Within ML-r²SCAN+rVV10, C₁₀H₁₂RhN₈S₂ (P2₁/c) is found to have a Ranganathan–Ostoja-Starzewski anisotropy index of 2.5.

Ba3TeO6 (Aem2) was studied in ML-DFT (r2SCAN), where its Ranganathan–Ostoja-Starzewski anisotropy index equals 1.0.